Estimates from a network trained on simulations for materials that may not exist (not calculations):

Crystal; Space group; System; Functional; Remark; Result
junction between InGaAs (In fraction 0.75) and AlGaAs (Al fraction 0.1875) (substrate: GaAs(110)); -; -; ML-HSE06 with spin–orbit coupling; this method failed a lab check; hole barrier from the first layer into the second 0.43 eV
P63/mmc PtSb(10-11) on P21/c As2Se3(010); -; -; ML-r2SCAN+rVV10; this method failed a lab check; work of separation 0.78 J/m²
Y impurity in Pt at T = 800 K; -; -; ML-DFT-r2SCAN; -; free energy of segregation to grain boundaries -0.68 eV
SrPdNb5; P4/mmm; -; ML-DFT-r2SCAN; -; phonon-limited resistivity at 300 K 43.6 μΩ cm
Li4Be3(PO4)3Cl; P-1; beryllium vacancy (V_{Be}) diffusion, ion charge: 2, path: the easiest; ML-HSE06 on a learned potential's paths; -; migration barrier 1.50 eV
Fm-3m Cu(100) on Pc Ag2ZnSiS4(010); -; -; ML-r2SCAN+rVV10 with HSE06 band edges; this method failed a lab check; electron barrier 1.24 eV
Zn3ON; Pm-3m; -; ML-DFT-r2SCAN; -; phonon-limited resistivity at 300 K 36.5 μΩ cm
N in Au at 600 K; -; -; ML-DFT-r2SCAN; -; free energy of segregation to grain boundaries -0.33 eV